Estimated by a model fitted to DFT

## film of Ti8C5(0001) on LaH2(111)
ML-predicted r2SCAN+rVV10 results
work of separation: 2.7 J/m²

## film of Ti3InN(111) on Nd2O2S(0001)
ML-predicted r2SCAN+rVV10 results
remark: this method failed a lab check: work of separation
work of separation: 1.7 J/m²